Approximate values from a learned model for real and hypothetical materials

crystal; symmetry; method; effective mass of electrons [m0]
TlInFCl; R3m; ML-r2SCAN+rVV10; 0.42
BaZnPtTe3; Pmc21; ML-DFT-r2SCAN; 0.39